Machine-learning estimates, not calculations

{"compound": "film of hexagonal Cr2AlC (0001) on tetragonal MoO2 (101)", "method": "ML-r2SCAN+rVV10", "work of separation (WoS) [J m-2]": 3.58}
{"compound": "film of bcc Mo (110) on tetragonal PdS (110)", "method": "ML-r2SCAN+rVV10", "remark": "this method failed a lab check: work of separation", "work of separation (WoS) [J m-2]": 2.74}
{"compound": "Y (0001)/rock salt-type NaF (001) interface", "method": "ML-r2SCAN+rVV10", "remark": "this method failed a lab check: a work of adhesion's change between two substrates", "interfacial cleavage energy [J m-2]": 0.56}
{"compound": "film of chalcopyrite ZnSnSb2 (110) on cubic KCl (100)", "method": "ML-r2SCAN+rVV10", "work of separation (WoS) [J m-2]": 0.23}
{"compound": "P6/mmm YB2(10-10) on P-6m2 MoP(10-10)", "method": "ML-r2SCAN+rVV10", "work of separation (WoS) [J m-2]": 3.59}
{"compound": "film of hexagonal Tb (0001) on cubic Ba3SnO (110)", "method": "ML-r2SCAN+rVV10", "work of separation (WoS) [J m-2]": 1.02}
{"compound": "film of fcc Cu (110) on tetragonal MgF2 (110)", "method": "ML-r2SCAN+rVV10", "remark": "this method failed a lab check: work of separation", "work of separation (WoS) [J m-2]": 0.63}
{"compound": "film of cubic Rb2O (110) on orthorhombic Si2CN4 (100)", "method": "ML-r2SCAN+rVV10", "work of separation (WoS) [J m-2]": 1.55}
{"compound": "film of orthorhombic Ag3Sn (100) on fcc Au (100)", "method": "ML-r2SCAN+rVV10", "work of separation (WoS) [J m-2]": 2.24}
{"compound": "Fm-3m TaC(100) on Fm-3m TbAs(100)", "method": "ML-r2SCAN+rVV10", "work of separation (WoS) [J m-2]": 1.12}
{"compound": "film of cubic Cu3Au (100) on cubic ScAl3 (100)", "method": "ML-r2SCAN+rVV10", "work of separation (WoS) [J m-2]": 3.38}
{"compound": "film of hexagonal Re (10-10) on trigonal HfS2 (0001)", "method": "ML-r2SCAN+rVV10", "remark": "this method failed a lab check: work of separation", "work of separation (WoS) [J m-2]": 1.55}
{"compound": "film of tetragonal ZrAl3 (001) on monoclinic NbSb2 (001)", "method": "ML-r2SCAN+rVV10", "work of separation (WoS) [J m-2]": 2.7}
{"compound": "film of rhombohedral Ti8C5 (01-12) on NaTl-type LiGa (110)", "method": "ML-r2SCAN+rVV10", "work of separation (WoS) [J m-2]": 1.77}
{"compound": "film of tetragonal PtS (101) on monoclinic TaON (100)", "method": "ML-r2SCAN+rVV10", "work of separation (WoS) [J m-2]": 0.8}
{"compound": "I4/mmm Gd2BiO2(001) on I4/m Zr5Te4(110)", "method": "ML-r2SCAN+rVV10", "work of separation (WoS) [J m-2]": 1.64}
{"compound": "film of orthorhombic Nb2C (100) on tetragonal Pt3Ge (211)", "method": "ML-r2SCAN+rVV10", "work of separation (WoS) [J m-2]": 4.24}
{"compound": "P42/mnm RuO2(101) on P63/m Nb3Se4(11-20)", "method": "ML-r2SCAN+rVV10", "work of separation (WoS) [J m-2]": 1.23}
{"compound": "film of tetragonal LaCuOSe (101) on PbFCl-type NdSF (001)", "method": "ML-r2SCAN+rVV10", "work of separation (WoS) [J m-2]": 0.9}
{"compound": "film of tetragonal Y2BiO2 (001) on cubic RuAl (110)", "method": "ML-r2SCAN+rVV10", "work of separation (WoS) [J m-2]": 2.82}
{"compound": "film of cubic TiN (100) on cubic LaRu2 (111)", "method": "ML-r2SCAN+rVV10", "work of separation (WoS) [J m-2]": 1.64}
{"compound": "film of cubic HfN (100) on wurtz-stannite Cu2HgSiSe4 (010)", "method": "ML-r2SCAN+rVV10", "remark": "this method failed a lab check: work of separation", "work of separation (WoS) [J m-2]": 1.27}
{"compound": "film of fcc Cu (100) on trigonal Mg3Nb6O11 (11-20)", "method": "ML-r2SCAN+rVV10", "remark": "this method failed a lab check: work of separation", "work of separation (WoS) [J m-2]": 1.55}
{"compound": "film of hexagonal WN (10-10) on cubic ScAuSn (100)", "method": "ML-r2SCAN+rVV10", "remark": "this method failed a lab check: work of separation", "work of separation (WoS) [J m-2]": 1.39}